Surrogate-model predictions for possibly hypothetical materials

When the In0.875Ga0.125As0.4375P0.5625/InP0.3125As0.6875 interface (substrate: InP(001)) is calculated with ML-HSE06+SOC (remark: this method failed a lab check), the VBM of In0.875Ga0.125As0.4375P0.5625 relative to InAs0.6875P0.3125 is -0.2 eV.
We ran ML-HSE06+SOC on the Ge0.1875Si0.8125/Sn0.0625Si0.9375 interface (substrate: Ge0.9Sn0.1(001)) (remark: this method failed a lab check) and found that its VBM of Si0.8125Ge0.1875 relative to Si0.9375Sn0.0625 is 0.0 eV.
We ran ML-HSE06+SOC on the Hg0.375Zn0.375Cd0.25S0.125Se0.5625Te0.3125/ZnTe interface (substrate: CdSe0.75Te0.25(110)) (remark: this method failed a lab check) and found that its VBM of Hg0.375Zn0.375Cd0.25S0.125Se0.5625Te0.3125 relative to ZnTe is -0.2 eV.
We ran ML-HSE06+SOC on GaP/Al0.375Ga0.625As on AlAs0.5625P0.4375(001) (remark: this method failed a lab check) and found that its VBM of GaP relative to Al0.375Ga0.625As is -0.2 eV.
When the InP0.75As0.25/Al0.3125In0.6875As interface (substrate: GaAs(001)) is calculated with ML-HSE06+SOC (remark: this method failed a lab check), the VBM of InAs0.25P0.75 relative to In0.6875Al0.3125As is -0.2 eV.
When the Hg0.0625Cd0.9375S0.3125Se0.5Te0.1875/InP interface (substrate: GaSb(110)) is calculated with ML-HSE06+SOC (remark: this method failed a lab check), the VBM of Hg0.0625Cd0.9375S0.3125Se0.5Te0.1875 relative to InP is -0.3 eV.
When Hg0.5Zn0.5Se0.5Te0.5/Zn0.875Mg0.125Te on GaSb(110) is calculated with ML-HSE06+SOC (remark: this method failed a lab check), the VBM of Hg0.5Zn0.5Se0.5Te0.5 relative to Zn0.875Mg0.125Te is 0.0 eV.
We ran ML-HSE06+SOC on the Hg0.3125Mg0.6875S0.5625Te0.4375/In0.625Al0.25Ga0.125P interface (substrate: InP(001)) (remark: this method failed a lab check) and found that its VBM of Hg0.3125Mg0.6875S0.5625Te0.4375 relative to In0.625Al0.25Ga0.125P is -0.1 eV.
When the Ga0.8125In0.1875As/Al0.875In0.125As interface (substrate: GaAs(001)) is calculated with ML-HSE06+SOC (remark: this method failed a lab check), the VBM of In0.1875Ga0.8125As relative to In0.125Al0.875As is 0.5 eV.
We ran ML-HSE06+SOC on In0.6875Al0.3125As0.5625P0.4375/MgSe on InP(001) (remark: this method failed a lab check) and found that its VBM of In0.6875Al0.3125As0.5625P0.4375 relative to MgSe is 1.6 eV.
We ran ML-HSE06+SOC on Si0.125Ge0.875/Si0.03125Ge0.96875 on Ge(001) (remark: this method failed a lab check) and found that its VBM of Si0.125Ge0.875 relative to Si0.03125Ge0.96875 is -0.1 eV.
We ran ML-HSE06+SOC on the Al0.0625Ga0.9375As0.25Sb0.75/In0.3125Al0.6875As0.75P0.25 interface (substrate: Ge(001)) (remark: this method failed a lab check) and found that its VBM of Al0.0625Ga0.9375As0.25Sb0.75 relative to In0.3125Al0.6875As0.75P0.25 is 1.3 eV.
When the Ge0.90625Si0.09375/AlAs interface (substrate: InP(001)) is calculated with ML-HSE06+SOC (remark: this method failed a lab check), the VBM of Si0.09375Ge0.90625 relative to AlAs is 1.1 eV.
We ran ML-HSE06+SOC on the In0.5Al0.125Ga0.375As/GaSb0.5625As0.4375 interface (substrate: InAs(001)) (remark: this method failed a lab check) and found that its VBM of In0.5Al0.125Ga0.375As relative to GaAs0.4375Sb0.5625 is -0.4 eV.
When the Ge0.96875Si0.03125/Mg0.625Zn0.375S interface (substrate: AlAs(001)) is calculated with ML-HSE06+SOC (remark: this method failed a lab check), the VBM of Si0.03125Ge0.96875 relative to Zn0.375Mg0.625S is 2.4 eV.
When the Ga0.3125In0.6875As/In0.6875Al0.3125As0.75Sb0.25 interface (substrate: GaSb(001)) is calculated with ML-HSE06+SOC (remark: this method failed a lab check), the VBM of In0.6875Ga0.3125As relative to In0.6875Al0.3125As0.75Sb0.25 is 0.0 eV.
We ran ML-HSE06+SOC on the Ga0.875In0.125As/In0.1875Al0.25Ga0.5625As0.4375P0.5625 interface (substrate: In0.125Ga0.875As(110)) (remark: this method failed a lab check) and found that its VBM of In0.125Ga0.875As relative to In0.1875Al0.25Ga0.5625As0.4375P0.5625 is 0.3 eV.
When the Ga0.125In0.875As/ZnTe0.5Se0.5 interface (substrate: AlSb(001)) is calculated with ML-HSE06+SOC (remark: this method failed a lab check), the VBM of In0.875Ga0.125As relative to ZnSe0.5Te0.5 is 0.3 eV.
When the GaP0.1875As0.8125/Mg0.875Hg0.125S interface (substrate: GaAs(001)) is calculated with ML-HSE06+SOC (remark: this method failed a lab check), the VBM of GaAs0.8125P0.1875 relative to Hg0.125Mg0.875S is 2.0 eV.
We ran ML-HSE06+SOC on In0.5Al0.5P/AlAs0.6875P0.3125 on InP(001) (remark: this method failed a lab check) and found that its VBM of In0.5Al0.5P relative to AlAs0.6875P0.3125 is -0.1 eV.
We ran ML-HSE06+SOC on InAs0.9375P0.0625/In0.8125Al0.1875As0.6875P0.3125 on InAs(110) (remark: this method failed a lab check) and found that its VBM of InAs0.9375P0.0625 relative to In0.8125Al0.1875As0.6875P0.3125 is 0.1 eV.
We ran ML-HSE06+SOC on the GaSb0.6875As0.3125/InP interface (substrate: GaP(001)) (remark: this method failed a lab check) and found that its VBM of GaAs0.3125Sb0.6875 relative to InP is 1.2 eV.
When the Ga0.9375Al0.0625N/Al0.875In0.125N interface (substrate: Al0.625Ga0.375N(0001)) is calculated with ML-HSE06+SOC (remark: this method failed a lab check), the VBM of Al0.0625Ga0.9375N relative to In0.125Al0.875N is 0.4 eV.
We ran ML-HSE06+SOC on the In0.1875Al0.3125Ga0.5As0.375P0.625/GaAs interface (substrate: GaP(001)) (remark: this method failed a lab check) and found that its VBM of In0.1875Al0.3125Ga0.5As0.375P0.625 relative to GaAs is -0.5 eV.
We ran ML-HSE06+SOC on the Cd0.3125Zn0.6875S/MgTe0.75Se0.25 interface (substrate: InP(001)) (remark: this method failed a lab check) and found that its VBM of Zn0.6875Cd0.3125S relative to MgSe0.25Te0.75 is -0.7 eV.
We ran ML-HSE06+SOC on Al0.0625Ga0.9375As0.75P0.25/Zn0.375Mg0.625S0.5625Te0.4375 on GaAs(001) (remark: this method failed a lab check) and found that its VBM of Al0.0625Ga0.9375As0.75P0.25 relative to Zn0.375Mg0.625S0.5625Te0.4375 is 0.5 eV.
When CdSe/Hg0.0625Cd0.9375S on MgS0.75Te0.25(001) is calculated with ML-HSE06+SOC (remark: this method failed a lab check), the VBM of CdSe relative to Hg0.0625Cd0.9375S is 0.6 eV.
When the GaSb0.5625As0.4375/In0.25Al0.75As0.1875Sb0.8125 interface (substrate: Hg0.6875Cd0.3125Se(001)) is calculated with ML-HSE06+SOC (remark: this method failed a lab check), the VBM of GaAs0.4375Sb0.5625 relative to In0.25Al0.75As0.1875Sb0.8125 is 0.3 eV.
When the Ga0.375Al0.625As/Al0.9375In0.0625As interface (substrate: GaAs(001)) is calculated with ML-HSE06+SOC (remark: this method failed a lab check), the VBM of Al0.625Ga0.375As relative to In0.0625Al0.9375As is 0.2 eV.
We ran ML-HSE06+SOC on the CdS/Al0.3125In0.6875P interface (substrate: GaAs(001)) (remark: this method failed a lab check) and found that its VBM of CdS relative to In0.6875Al0.3125P is -0.8 eV.
When GaSb/In0.5Al0.5As0.625Sb0.375 on GaAs(001) is calculated with ML-HSE06+SOC (remark: this method failed a lab check), the VBM of GaSb relative to In0.5Al0.5As0.625Sb0.375 is 0.7 eV.
When AlP0.0625Sb0.9375/Hg0.25Zn0.75Te on GaSb(110) is calculated with ML-HSE06+SOC (remark: this method failed a lab check), the VBM of AlP0.0625Sb0.9375 relative to Hg0.25Zn0.75Te is 0.1 eV.